Machine-learning estimates (not first-principles results):

ML-r2SCAN with HSE06's shift gives amorphous Si48Ba33Al19 oxide (remark: a learned potential made the glass; this method failed a lab check) a predicted band gap energy by the Tauc method of 6.10 eV. ML-r2SCAN with HSE06's shift gives amorphous lanthanum lutetium oxide (Lu/(La+Lu) = 0.15) (remark: a learned potential made the glass; this method failed a lab check) a predicted band gap energy by the Tauc method of 4.85 eV. ML-r2SCAN with HSE06's shift gives a-Al0.52Sr0.25Zn0.23Ox (remark: a learned potential made the glass; this method failed a lab check) a predicted band gap energy by the Tauc method of 4.15 eV. ML-r2SCAN with HSE06's shift predicts that a-TiPbOx (Ti:Pb = 84:16) (remark: a learned potential made the glass; this method failed a lab check) has a predicted band gap energy by the Tauc method of 3.76 eV.